Properties predicted by machine learning:

ML-r2SCAN run on orthorhombic Zn4Ge10O23Cl2 [P2_12_12], (100) slab finished: surface energy = 0.65 J/m²
ML-PBE0 run on monoclinic LiBiO2 [C2/c] finished: predicted band gap = 3.02 eV
ML-r2SCAN+rVV10 run on RhTe2/SnS monolayer contact finished: unrelaxed work of separation = 0.40 J/m²
ML-HSE06 run on AuSbF6 [Fm-3m], (100) surface, from the bulk band edges finished: ionization potential = 8.17 eV
ML-r2SCAN+rVV10 run on amorphous Zn46Sn37W17 oxide (remark: a learned potential made the glass) finished: Young's modulus = 95 GPa
ML-r2SCAN run on amorphous SiO2/HfO2 with a mixed-oxide dipole layer (75% In, 25% Ga) (remark: a learned potential made the glass; this method failed a lab check; the HfO2 is largely crystalline) finished: threshold shift = -0.109 V
ML-r2SCAN+rVV10 with HSE06 band edges run on F-43m GaSb(110) on Fd-3m Ge(110), fit 2 finished: valence offset (film less substrate) = -0.22 eV
ML-r2SCAN+rVV10 run on orthorhombic LaPd3 [Immm], (010) slab finished: work function = 3.94 eV
ML-r2SCAN run on monoclinic Rh5FePd4 [P2_1/m] finished: bulk modulus = 219 GPa
ML-r2SCAN+rVV10 run on rhombohedral AlF3 (11-20)/rhombohedral Bi2Te3 (0001) interface (remark: this method failed a lab check) finished: work of separation = 0.14 J/m²
ML-HSE06 run on monoclinic CaPbV2O8 [C2/m] finished: predicted band gap = 3.53 eV
ML-HSEsol run on orthorhombic BaHfSe3 [Pnma] finished: formation energy = -1.90 eV per atom